* CsLiPdS2 (Imm2): ML-hybrid DFT (HSE06) estimated energy band gap 2.19 eV
* CoPt(001) [P4/mmm]/yttrium dititanate (100) [Fd-3m] junction: ML-r2SCAN+rVV10 (remark: this method failed a lab check) work per unit area to separate the interface into two free surfaces 1.38 J/m2
* FeGeS2(100) slab (Pbcm): ML-DFT (r2SCAN) E_vac − EF 4.94 eV
* B4C2LaTh (Pbam): ML-DFT (r2SCAN) formation energy from the elements -0.55 eV atom⁻¹